| Compound | Symmetry | Functional | CBM effective mass [m_e] |
|---|---|---|---|
| ZnSiTeO₆ | P-31c, #163 | ML-r2SCAN | 0.37 |
| C10H10O7 | P-1 | ML-r²SCAN+rVV10 | 6.6 |
| Na₃Cr₃VO₈ | C2, #5 | ML-r²SCAN+U | 7.1 |
| YCrNbO7 | P21/c | ML-r²SCAN+rVV10 | 4.7 |
| Cd5SSe4 | R3m | ML-r2SCAN | 0.112 |
| Ba2B3N3F4 | R3m | ML-r2SCAN | 0.82 |
| Zn(H2PO2)2 | Pmma | ML-r²SCAN+rVV10 | 0.99 |
| Cs₆Pu₂NpI₆Br₁₂ | P6₃/mmc, #194 | ML-r²SCAN+rVV10 | 17.0 |